Machine-learning estimates (not calculations):

* Zn4As2O9 in P-3c1: ML-r2SCAN + SOC VB spin splitting 0.00 meV
* I4/mmm SnF4(001) on Im-3 IrSb3(110): ML-r2SCAN+rVV10 shortest nearest-neighbor distance across the interface 2.23 Å